# ML estimates for materials that may not exist (not calculations)

La2 Mo1 O6 in I4₁/acd, no. 142, Zr(La) center by ML-r2SCAN with HSE06 band edges (remark: further charges may be stable) -> E(+/0) - E_VBM 3.04 eV
Cd4 Se3 Te1 in P4̄3m, no. 215, In(Cd) center by ML-DFT-HSE06 (remark: further charges may be stable) -> E(+/0) - E_VBM 1.40 eV
C2 O6 Sr1 Zn1 in R3̄, no. 148, Srᵢ center by ML-DD-RSH-CAM (remark: further charges may be stable) -> E(+/0) - E_VBM 6.22 eV
anti-Ruddlesden–Popper Ca₄Bi₂O, N(O) center by ML-DFT-HSE06 (remark: further charges may be stable) -> E(+/0) - E_VBM 0.01 eV
Sr2ScGaS5 in Cmc21, N on S's site by ML-r2SCAN with HSE06 band edges (remark: further charges may be stable) -> E(+/0) - E_VBM 0.73 eV
Ag1 Se2 Tm1 in P2₁2₁2₁, no. 19, Al(Tm) center by ML-DD-RSH-CAM (remark: further charges may be stable; 4f levels left out) -> E(+/0) - E_VBM 0.01 eV
Sc₂Se₃ (scandium(III) selenide) in Fddd, no. 70, Cr(Sc) center by ML-r2SCAN with HSE06 band edges (remark: further charges may be stable) -> E(+/0) - E_VBM 0.04 eV
Cu1 Ge1 Sc3 Se7 in P6₃, no. 173, Mg(Sc) center by ML-DD-RSH-CAM (remark: further charges may be stable) -> E(+/0) - E_VBM 0.14 eV
Cu2 Mg1 S2 Si1 Te2 in Fmm2, no. 42, V(Si) center by ML-DFT-HSE06 (remark: further charges may be stable) -> E(+/0) - E_VBM 0.32 eV
CdGaON in Pca21, Co on Ga's site by ML-DFT-HSE06 (remark: further charges may be stable) -> E(+/0) - E_VBM 0.50 eV
Al₂O₃ (alumina) in R3̄c, no. 167, Ti(Al) center by ML-PBE0 (remark: further charges may be stable) -> E(+/0) - E_VBM 4.40 eV
CaCu2O2 in R-3c, Dy on Cu's site by ML-DFT-HSE06 (remark: further charges may be stable; 4f levels left out) -> E(+/0) - E_VBM 2.30 eV
Be1 Cd3 Se4 in P4̄3m, no. 215, In(Be) center by ML-DFT-HSE06 (remark: further charges may be stable) -> E(+/0) - E_VBM 2.10 eV
Ba3 O9 Sc4 in R3̄m, no. 166, K(Ba) center by ML-DD-RSH-CAM (remark: further charges may be stable) -> E(+/0) - E_VBM 0.92 eV
Bi2 Co1 O7 Pa1 in C2/m, no. 12, Ti(Pa) center by ML-DFT-HSE06 (remark: further charges may be stable) -> E(+/0) - E_VBM 0.54 eV
CdAs₂ (cadmium diarsenide) in C2/c, no. 15, V(As) center by ML-r2SCAN with HSE06 band edges (remark: further charges may be stable) -> E(+/0) - E_VBM 0.65 eV